{"compound": "Y₁₁Al₂Ge₈", "space_group": "No. 139", "method": "ML-r²SCAN", "E_f [eV atom⁻¹]": -0.9}
{"compound": "La₃Ta₂ZnPt₂", "space_group": "No. 65", "method": "ML-r²SCAN", "E_f [eV atom⁻¹]": -0.6}
{"compound": "Cu₇HgW₈O₃₂", "space_group": "No. 2", "method": "ML-r²SCAN+U", "E_f [eV atom⁻¹]": -1.7}
{"compound": "Be₁₈Al₁₂Fe₅Re₁₀", "space_group": "No. 12", "method": "ML-r²SCAN", "E_f [eV atom⁻¹]": -0.2}
{"compound": "YIrZn₅", "space_group": "No. 123", "method": "ML-r²SCAN", "E_f [eV atom⁻¹]": -0.4}
{"compound": "WMo2GaSi5", "space_group": "P1", "method": "ML-r²SCAN", "E_f [eV atom⁻¹]": -0.3}
{"compound": "RaSn2O5", "space_group": "Pnma", "method": "ML-HSE", "E_f [eV atom⁻¹]": -1.9}
{"compound": "Ti3Al9Zn6Co2Cu3Mo2", "space_group": "Cm", "method": "ML-r²SCAN", "E_f [eV atom⁻¹]": -0.3}